Machine-learning estimates for possibly hypothetical materials.

Tm8Al (Fmmm) by ML-r²SCAN -> ΔHf -0.07 eV/atom
MgNbO4Rb (Pna2_1, #33) by ML-r²SCAN -> ΔHf -2.75 eV/atom
Ba4BiOSb (Cmcm, #63) by ML-r2SCAN+rVV10 -> ΔHf -1.75 eV/atom
ZrTi2C (P2/m) by ML-r²SCAN -> ΔHf -0.52 eV/atom
GaRhSnY2 (C2/m, #12) by ML-r²SCAN -> ΔHf -0.90 eV/atom
Cr6Nb6Ta (R-3m, #166) by ML-r²SCAN -> ΔHf 0.15 eV/atom
ordered CaSe0.5S0.5 (Pmmm, #47) by ML-r²SCAN -> ΔHf -2.36 eV/atom
VSeO5 (P1) by ML-r2SCAN+rVV10 -> ΔHf -1.47 eV/atom
Al3Au2Pt3 (Pmmm, #47) by ML-r²SCAN -> ΔHf -0.69 eV/atom
Hf4N2Pb2S (P6_3/mmc, #194) by ML-r²SCAN -> ΔHf -1.18 eV/atom
AlPa2TaN6 (P21/c) by ML-r²SCAN -> ΔHf -1.63 eV/atom
Mg2Na12O17W3 (P-1, #2) by ML-r2SCAN+rVV10 -> ΔHf -2.28 eV/atom
Fe4Tc15Si (P4/mmm) by ML-r²SCAN -> ΔHf 0.00 eV/atom
Cr2F9MnNa3 (P-3m1, #164) by ML-r2SCAN+U+rVV10 -> ΔHf -2.84 eV/atom
ordered Na1.2Li0.8Cu2Te3 (R-3, #148) by ML-r²SCAN -> ΔHf -0.52 eV/atom
Ba8N15Ti8 (P-4m2, #115) by ML-r²SCAN -> ΔHf -1.49 eV/atom